Surrogate-model predictions

estimated r2SCAN predicts that the -1 state of the As_O-V_O pair in Ga2O3 (β-phase) has a hopping barrier for long-range diffusion of 3.68 eV.

surrogate HSE06 predicts that Au migration by the interstitial mechanism in YF3 [Pnma] (orthorhombic, charge -1) has a rate-limiting migration barrier of 0.9 eV.

ML-predicted HSE06 gives W(i) in the +5 charge state in SnO2 (rutile) a rate-limiting migration barrier of 1.49 eV.

surrogate HSE06 gives the Hf interstitial carrying total charge +2 in LaAlO3 [R-3c] (rhombohedral) an activation energy for migration of 1.79 eV.

ML-predicted r2SCAN gives Ag atom at an interstitial site carrying total charge +2 in wurtzite GaN a migration barrier of 0.81 eV.

ML-estimated HSE06 gives Sb migration by the interstitial mechanism in Cu2O [Pn-3m] (cuprite, charge +3) a migration enthalpy of 0.86 eV.

ML-r2SCAN predicts that interstitial N in the -1 charge state in GaP [F-43m] (zinc-blende) has a migration barrier of 1.5 eV.

ML-predicted r2SCAN gives vacancy-mediated I_Ti (V_Ti partner) in TiN [Fm-3m] (rock-salt) a migration barrier of 3.79 eV.

ML-estimated HSE06 predicts that the +1 state of Au_int in WSe2 [P63/mmc] (bulk 2H) has a migration barrier of 0.76 eV.

ML-HSE06 gives Cu(i) with charge +2 in bixbyite Sc2O3 a migration barrier of 1.31 eV.

ML-estimated r2SCAN predicts that vacancy-assisted Li on Si sites (with V_Si) in TiSi2 [Fddd] (C54) has a migration barrier of 1.26 eV.

surrogate r2SCAN gives In_i^+1 in SiC [P63mc] (4H) a long-range migration barrier of 2.23 eV.

surrogate r2SCAN predicts that interstitial B with charge +3 in SiGe (ordered zinc-blende) has a migration barrier of 0.5 eV.

ML-predicted HSE06 gives interstitial Ga diffusion in ZrSiO4 [I41/amd] (zircon-type, charge +1) a hopping barrier for long-range diffusion of 0.25 eV.

estimated HSE06 predicts that the 0 state of As in interstitial configuration in C [Fd-3m] (diamond-cubic) has a kinetic barrier to long-range diffusion of 4.17 eV.

ML-predicted r2SCAN gives Al on interstitial sites in the +1 charge state in LiTaO3 (rhombohedral) a migration barrier of 1.59 eV.